SmOAt [P4/nmm, #129], temperature: 300 K; ML-r²SCAN+rVV10; isotopically pure lattice thermal conductivity: 4.9 W/m-K
VSe$_{2}$ contact to ML Bi$_{2}$Te$_{3}$; ML-r²SCAN+rVV10; work of separation without relaxation: 0.27 J/m²
TiTeO$_{4}$ [P2/m, #10]; ML-HSE06; predicted bandgap energy: 2.92 eV
monolayer MoSi2N4 on Td-WTe2; ML-r²SCAN+rVV10; work of separation without relaxation: 0.26 J/m²
AlInP$_{2}$(112) [P-4m2] [zincblende (110)] with a BaZrO$_{3}$(100) [Pm-3m] overlayer; ML-r²SCAN+rVV10 with HSE06 band edges; E$_{v}$(film) - E$_{v}$(substrate): -1.98 eV
Ni$_{2}$Zr(20-21) slab [P6$_{3}$/mmc, #194]; ML-r2SCAN; surface formation energy: 2.14 J/m²
Ge(001) covered by Nb$_{3}$Te; ML-r2SCAN; interfacial energy γ: 0.60 J/m²
crystalline Pd/a-HfO$_{2}$ interface; ML-r2SCAN (remark: a learned potential made the glass; this method failed a lab check); effective metal work function: 5.17 eV